These calculated values have been blurred a little, so none is exact.

For reference, the approximate r2SCAN (Ansatz, on a learned potential's structure, mesh ang: 32) segregation energy per defect for a Σ11(113) grain boundary in Cu with O in hole 1 is -0.53 eV.
What does approximate DFT (r2SCAN) give for the migration barrier (along [0 1 0]) of Pt_i migration in ordered crystalline GaInO4Zn (P2/m, q = +2)? 2.33 eV.
Using approximate hybrid DFT (HSE06), we find that the metastable transition level below conduction band (-1/-2) for the (N_O + Si_Al) complex in alpha-Al2O3 (R-3c) is about 1.34 eV.
Density functional theory with approximate r2SCAN+rVV10 with HSE06 band edges puts the hole barrier from the lower sheet into the upper for a bilayer with PtSe2 on top of InSe (remark: this method failed a lab check: barrier for holes) at -0.90 eV.
We report the approximate DFT (r2SCAN) segregation energy per defect for a Σ13(510) GB in molybdenum with a substitutional oxygen solute at the expanded site as -0.83 eV.
For the (W_Hf + V_Hf) complex in HfO4Zr (Pc, ordered alloy) (remark: W_Hf–v_Hf(-5) may not be converged; W_Hf–v_Hf can rearrange into a lower defect; a level of W_Hf–v_Hf may be missing), approximate DFT (r2SCAN) gives the metastable transition level above valence band (-5/-6) as 4.67 eV.
The upper bound on the migration barrier (in all three dimensions) for Co migration by the interstitial mechanism in YOF (R-3m, rhombohedral, charge +1, unpaired electrons: 2) (remark: In r2SCAN the search met a form with two or more host atoms on other elements' sites, 1.6 eV under the path's top), according to approximate DFT (r2SCAN), is 3.00 eV.
Note on the (Hf_Zr + V_O) complex in monoclinic O2Zr (P21/c): transition level below conduction band (0/-1) with approximate hybrid DFT (HSE06) is about 0.05 eV.
What does approximate hybrid DFT (HSE06) give for the segregation energy (from the interior of In0.5Ga0.5As) of Ge incorporated on Ga or In sites at the In0.5Ga0.5As/InP(001) heterojunction interface (1.43×10¹⁴/cm²)? -0.09 eV.
Here the unrelaxed work of separation for crystalline Nb3TaN4 on amorphous ZrO2 with 4.5 O/nm² between them (remark: a learned potential made the glass) is given by approximate DFT (r2SCAN) as about 5.1 J/m².
With the approximate DFT (r2SCAN) functional, the segregation energy (from the interior of Si0.5Ge0.5) for Si0.5Ge0.5 on (001) Si with Sb substitution for either Ge or Si at the interface (1.69×10¹⁴/cm²) (remark: the alloy is an ordered stand-in) works out to about 0.0 eV.
With approximate hybrid DFT (HSE06), the binding energy (positive if they attract) (Fermi level at mid-gap) for the (Mo_W + V_W) complex in tungstenite (S2W) (P63/mmc) is -0.44 eV.
This section concerns the (Al_Ga + Sc_Ga) complex in wurtzite GaN (P63mc), whose lowest energy found relative to the nearest pair (charge 0, 4.5 Å apart) in approximate DFT (r2SCAN) is about -0.2 eV.
The metastable transition level above valence band (-3/-4) obtained with approximate DFT (r2SCAN) for the (Mg_Si + O_i) complex in beta-N4Si3 (P63/m) (remark: the host may rearrange around Mg_Si–O_i(-4); Mg_Si–O_i(-4) may not be converged; Mg_Si–O_i can rearrange into a lower defect) is 2.6 eV.
Turning to a bilayer with HfSe2 on top of ZrS2, the approximate r2SCAN+rVV10 with HSE06 band edges electron barrier from the lower sheet into the upper amounts to about 0.58 eV.
The approximate r2SCAN+rVV10 with HSE06 band edges value of the hole barrier from the lower sheet into the upper for a bilayer with PdS2 on top of PtS2 (remark: this method failed a lab check: barrier for holes) is -0.71 eV.
